Values estimated by a neural network (not simulated directly):

Calculations on dilute-limit Si incorporation in bcc Mo with ML-r²SCAN yield an enthalpy of solution from the pure element of -0.54 eV. Calculations on As68Hf10Sn22 glass with ML-r2SCAN with HSE06's shift (remark: a learned potential made the glass; this method failed a lab check) yield a predicted Tauc bandgap Eg of 0.77 eV. With ML-r2SCAN+rVV10 with HSE06 band edges, we obtain for monoclinic MoO2 (10-1) on a tetragonal AgAuF4 (101) substrate (remark: this method failed a lab check) an n-type Schottky barrier height of 0.87 eV. Calculations on amorphous P67Ti33 oxide with ML-r2SCAN+rVV10 (remark: a learned potential made the glass) yield an energy of formation of -2.62 eV per atom. Calculations on 46.4Al2O3–35.5La2O3–18.2ZrO2 glass (mol%) with ML-r2SCAN+rVV10 (remark: a learned potential made the glass) yield a Young modulus of 102 GPa. With ML-r²SCAN, we obtain for a neutral Ca vacancy in CaRh2As2 (I4/mmm) (Ca-rich) a ΔEf of 2.44 eV. With ML-r2SCAN+rVV10, we obtain for 76ZnO–15SnO2–9MgO glass (mol%) (remark: a learned potential made the glass) an energy of formation of -1.70 eV per atom. With ML-r2SCAN with HSE06 band edges, we obtain for V(Zn) in Cd12 S16 Sn1 Zn3 (I-43m, No. 217) (defect formation energy minimized over growth conditions) (remark: further charges may be stable) a defect formation enthalpy with the Fermi energy at midgap of 0.87 eV. With ML-r²SCAN, we obtain for La3GeN (Cmcm) an ωp of 2.57 eV. With ML-r²SCAN, we obtain for N1 Sc1 Ta1 (P4/nmm, No. 129) a bulk modulus B0 of 193 GPa. With ML-r²SCAN, we obtain for Ir27 Mo8 Ta5 (P-6m2, No. 187) a ΔEf of -0.48 eV per atom. With ML-HSE06+SOC, we obtain for the CdS0.9375Se0.0625/In0.25Al0.75As0.375Sb0.625 interface (substrate: In0.625Al0.375As(001)) (remark: this method failed a lab check) a valence band discontinuity ΔEv (positive if higher in CdS0.9375Se0.0625) of -1.64 eV. With ML-r2SCAN+rVV10, we obtain for Al2Mo2S3O4 (R3m) an αV/3 at room temperature of 5.8 ppm/K. Calculations on C20H15Cl2NO (P-1) with ML-r2SCAN+rVV10 yield a conduction-band effective mass of 7.1 m_0. With ML-HSE06+SOC, we obtain for the In0.125Ga0.875P/Al0.1875Ga0.8125As interface (substrate: GaAs(001)) (remark: this method failed a lab check) a valence band discontinuity ΔEv (positive if higher in In0.125Ga0.875P) of -0.22 eV. Calculations on V(C)× in C6 In1 Rh2 (P4/mmm, No. 123) (C-rich growth conditions) with ML-r²SCAN yield a ΔEf of 0.39 eV.